# Surrogate-model predictions for real and hypothetical materials (not simulated directly)

Hf (0001) bonded to TiO2-terminated SrTiO3 (001) | ML-r2SCAN+rVV10 with HSE06 band edges | electron Schottky barrier: -0.01 eV
orthorhombic Ac10Hf2Te4Ir3S10 in Cmm2, orthorhombic | ML-r2SCAN+rVV10 | G: 31.9 GPa
Cr3Ti/Al2O3 gate stack | ML-DFT-r2SCAN (remark: a learned potential made the glass) | ideal work of separation with unrelaxed surfaces: 3.02 J/m2
Al3Sc (111) bonded to MgO (110) | ML-r2SCAN+rVV10 with HSE06 band edges | electron Schottky barrier: 2.37 eV
triclinic NiMnAl2O6 in P-1, triclinic, T/K = 300 | ML-r2SCAN+U | lattice contribution to thermal conductivity in the isotopically pure limit: 20.2 W/(m·K)
tetragonal CuAlSnSe4 in I-4, tetragonal, Co on the Sn site | ML-r2SCAN+rVV10 with HSE06 band edges (remark: further charges may be stable) | ε(+1/0) − Ev: 0.26 eV
tetragonal MgUNbPdO8 in P42/mmc, tetragonal | ML-GW (G₀W₀@HSE06) | predicted band gap: 2.20 eV
triclinic Rb4In2Te5 in P-1, triclinic | ML-r2SCAN+rVV10 | G: 6.4 GPa
Si (110)–Zr3Au interface, with segregated Sc | ML-DFT-r2SCAN | interface energy E_int: -0.63 J/m2
monoclinic Zn2FeCo3Ge2N8 in P21, monoclinic, (10-2) surface plane, from the bulk band edges | ML-DFT-r2SCAN | ionization potential (IP): 5.19 eV
In2S3 (001) (I41/amd) with a RuS2 (100) (Pa-3) overlayer | ML-r2SCAN+rVV10 with HSE06 band edges | VBO (RuS2 − In2S3): 0.57 eV
monolayer BiOBr on 1T-TaSe2 | ML-r2SCAN+rVV10 | work of separation without relaxation: 0.23 J/m2